Q: What does ML-DFT-r2SCAN give for IrMnRu2 [P4/mmm]?
A: The Re ε_r at 633 nm wavelength is -4.1.

Task: estimate the ML-DFT-r2SCAN result for TaAl3 [P-6m2].
Answer: Re ε_r at 633 nm wavelength 10.8

Q: What does ML-DFT-r2SCAN give for tetragonal yttrium hafnium carbide Y4HfC5 [I4, #79]?
A: The Re ε_r at 633 nm wavelength is 0.6.

Q: What does ML-DFT-r2SCAN give for monoclinic Ta2Nb4Fe12Pd3Ru6 [P2/c, #13]?
A: The Re ε_r at 633 nm wavelength is 1.9.

Task: estimate the ML-DFT-r2SCAN result for Pd4Ga2Bi [C2/m].
Answer: Re ε_r at 633 nm wavelength -7.6

Task: estimate the ML-DFT-r2SCAN result for Ti2MoAl3 [Fmmm].
Answer: Re ε_r at 633 nm wavelength 1.2

Task: estimate the ML-DFT-r2SCAN result for trigonal Mg-Fe-Cu compound MgFe3Cu4 [P3m1, #156].
Answer: Re ε_r at 633 nm wavelength -7.5

Task: estimate the ML-DFT-r2SCAN result for Y4Ge2C [P-3m1].
Answer: Re ε_r at 633 nm wavelength 5.7

Task: estimate the ML-DFT-r2SCAN result for hexagonal La-Fe-Ti compound La2Fe3Ti [P63/mmc, #194].
Answer: Re ε_r at 633 nm wavelength -1.7

Task: estimate the ML-DFT-r2SCAN result for tetragonal Y3AlTlPd4Au4 [P-4m2, #115].
Answer: Re ε_r at 633 nm wavelength -6.8

Q: What does ML-DFT-r2SCAN give for tetragonal calcium tantalum gold arsenide CaTaAuAs2 [I-4m2, #119]?
A: The Re ε_r at 633 nm wavelength is 8.1.

Task: estimate the ML-DFT-r2SCAN result for RhSnP [P21/c].
Answer: Re ε_r at 633 nm wavelength 7.1